Machine-learning estimates, not calculations

When B replacing Zn complexed with N replacing O in OZn is calculated with surrogate DFT-HSE06, the pairing energy for neutral defects (positive = bound) is 2.23 eV.
When a Sc–Fe defect pair (Sc_Si–Fe_i) in 4H-silicon carbide (P63mc) is calculated with estimated DFT-HSE06, the pairing energy for (Sc_Si–Fe_i) (q = 0) from Sc_Si (q = -1) + Fe_i (q = +1) (positive = bound) is 1 eV.
When Al on Mo's site next to interstitial C in 2H-MoS2 (P63/mmc) is calculated with ML-estimated DFT-HSE06, the pairing energy for (Al_Mo–C_i) (q = -1) from Al_Mo (q = -2) + C_i (q = +1) (positive = bound) is 2.87 eV.
We ran surrogate DFT-HSE06 on a S–vacancy defect pair (S_O–Va_O) in monoclinic zirconium oxide and found that its pairing energy for (S_O–Va_O) (q = +2) from S_O (q = 0) + Va_O (q = +2) (positive = bound) is 1.05 eV.
We ran estimated DFT-HSE06 on C on Al's site next to Mn on Al's site in wurtzite AlN (P63mc) and found that its pairing energy for neutral defects (positive = bound) is 2.81 eV.
We ran estimated DFT-HSE06 on a Mn–Ni defect pair (Mn_i–Ni_i) in bixbyite indium sesquioxide (Ia-3) and found that its pairing energy for E_F = E_v + E_g/2 (positive = bound) is -1.12 eV.
We ran ML-estimated DFT-HSE06 on a K–C defect pair (K_Ga–C_i) in zinc-blende gallium(III) arsenide (F-43m) and found that its pairing energy for n-type limit, E_F = E_c (positive = bound) is 0.28 eV.
When a Cd–H defect pair (Cd_Zr–H_i) in ordered Hf0.5Zr0.5O2 (Pc) (an ordered alloy) is calculated with surrogate DFT-HSE06, the pairing energy for neutral defects (positive = bound) is 4.83 eV.
We ran estimated DFT-HSE06 on a Na–Se defect pair (Na_Si–Se_O) in α-quartz silicon dioxide (P3221) and found that its pairing energy for neutral defects (positive = bound) is 4.94 eV.
We ran ML-estimated DFT-HSE06 on a Ti–H defect pair (Ti_Ga–H_i) in wurtzite gallium(III) nitride and found that its pairing energy for (Ti_Ga–H_i) (q = 0) from Ti_Ga (q = +1) + H_i (q = -1) (positive = bound) is 1.3 eV.
We ran ML-estimated DFT-HSE06 on an As–vacancy defect pair (As_Hf–Va_O) in monoclinic hafnium dioxide and found that its pairing energy for (As_Hf–Va_O) (q = +1) from As_Hf (q = -1) + Va_O (q = +2) (positive = bound) is 1.74 eV.
When I on C's site next to a vacancy of C in C (Fd-3m) is calculated with ML-estimated DFT-HSE06, the pairing energy for (I_C–Va_C) (q = -2) from I_C (q = -1) + Va_C (q = -1) (positive = bound) is 9.87 eV.
When a Ti–Ga defect pair (Ti_Ga–Ga_i) in monoclinic gallia is calculated with surrogate DFT-HSE06, the pairing energy for (Ti_Ga–Ga_i) (q = +1) from Ti_Ga (q = 0) + Ga_i (q = +1) (positive = bound) is 0.29 eV.
We ran ML-estimated DFT-HSE06 on a B–N defect pair (B_Ga–N_Sb) in zinc-blende gallium antimonide (F-43m) and found that its pairing energy for E_F = E_v + E_g/2 (positive = bound) is -0.47 eV.
We ran ML-predicted DFT-HSE06 on a P–Zn defect pair (P_W–Zn_W) in tungstenite (tungsten disulphide) (P63/mmc) and found that its pairing energy for (P_W–Zn_W) (q = -2) from P_W (q = -1) + Zn_W (q = -1) (positive = bound) is -0.02 eV.
We ran ML-estimated DFT-HSE06 on a Mg–W defect pair (Mg_Sc–W_Sc) in cubic scandium(III) oxide (Ia-3) and found that its pairing energy for (Mg_Sc–W_Sc) (q = 0) from Mg_Sc (q = -1) + W_Sc (q = +1) (positive = bound) is 0.35 eV.